Surrogate-model predictions

* V (110) in contact with Fe2P-type Pd₂Si (101̄1): estimated r2SCAN+rVV10 (remark: this method has passed no lab check, and failed one on pairs that react) work of separation 3.94 J/m²
* cubic RuAl (100)/rhombohedral SrSn₂As₂ (0001): estimated r2SCAN+rVV10 work of separation 3.45 J/m²
* cubic Laves phase PrPt₂ (110)/MAX-phase Zr₂InN (0001): estimated r2SCAN+rVV10 work of separation 3.84 J/m²
* I4/mcm Mo5Si3(100) on Pm-3m LiTl(100): estimated r2SCAN+rVV10 work of separation 2.08 J/m²